Estimated by a model fitted to DFT

{"formula": "ordered zinc-blende Si0.5Ge0.5", "sg": "F-43m", "case": "Co_i migration, singly positive", "xc": "ML-r²SCAN", "migration barrier [eV]": 0.56}
{"formula": "hexagonal germanium dioxide", "case": "Zn–H complex (Zn_Ge–H_i)", "xc": "estimated HSE", "Eb for (Zn_Ge-H_i)¹⁺ from Zn_Ge⁰ + H_i¹⁺ (positive = bound) [eV]": 1.02}
{"formula": "zinc-blende GaAs", "sg": "F-43m", "case": "I on As's site next to Sn on Ga's site", "xc": "estimated HSE", "Eb for (I_As-Sn_Ga)³⁺ from I_As²⁺ + Sn_Ga¹⁺ (positive = bound) [eV]": -0.86}
{"formula": "m-hafnium oxide", "case": "B–S complex (B_Hf–S_O)", "xc": "estimated HSE", "Eb for (B_Hf-S_O)³⁻ from B_Hf³⁻ + S_O⁰ (positive = bound) [eV]": 1.8}
{"formula": "CdTe", "sg": "F-43m", "case": "Hf migration by the interstitial mechanism, zinc-blende, charge +2", "xc": "ML-estimated HSE", "migration barrier [eV]": 1.27}
{"formula": "c-boron nitride", "case": "Ge–Cl complex (Ge_B–Cl_i)", "xc": "estimated HSE", "remark": "shallow levels aren't counted", "double donor level (2+/1+) above Ev [eV]": 2.65}
{"formula": "diamond-cubic germanium", "case": "Br–Co complex (Br_Ge–Co_i)", "xc": "ML-predicted HSE", "Eb for (Br_Ge-Co_i)⁰ from Br_Ge⁰ + Co_i¹⁺ + e⁻ (positive = bound) [eV]": 0.73}
{"formula": "diamond-cubic carbon", "sg": "Fd-3m", "case": "migration of the As_C–Vac_C pair, singly positive", "xc": "estimated HSE", "migration barrier [eV]": 9}